Estimates, from a fitted model

# ML-estimated lattice constant a [Å]; ML-estimated atomic volume [Å^3]
Ce2Pd3Si5 (P4/mnc) | 8.4 17.65
SmBeBr2 (I4/mmm) | 4.93 25.3
DyMn6P5Ga (P6/mmm) | 5.39 14.50
DyMn2Ge2 (I4/mmm) | 4.04 17.41
Hf2Ag4As3 (P-62m) | 7.8 18.78
B2H6O7Sr (P42) | 8.2 8.65
Sm4MgCo (F-43m) | 14.4 27.7
MoPt12 (I4/mmm) | 6.25 15.10
Yb2IrSi2 (P4/mbm) | 7.8 18.65
PdInIr (P4/nmm) | 4.10 16.09
TiCo0.8W0.2 (Pm-3m) | 3.18 14.00
NaGeI3 (R3m) | 8.3 37.5
LuGa5Fe (P4/mmm) | 4.20 16.82
LiAs4Rh (I4/mcm) | 7.5 18.07
Cu2Ge0.8Sn0.2O4 (I41/amd) | 6.19 11.07
Ca3Zn7Re (P63/mmc) | 8.0 19.64